ML estimates for known or invented materials (not simulated directly).

compound, symmetry, method, Debye temperature [K]
V3PdC, P-62m, ML-r²SCAN, 540
Ni3(BiO3)2, #52, ML-r2SCAN+U, 319
Tl4WF7, #5, ML-r2SCAN+U, 124
Cu4SSe, #38, ML-r²SCAN, 258
MgAl4Cr2MoO13, #99, ML-r2SCAN+U, 785
Y2Co5Sn4, #69, ML-r²SCAN, 301
Tb2GaSe, Cmcm, ML-r²SCAN, 283
LiCdPO4, Pna21, ML-r²SCAN, 423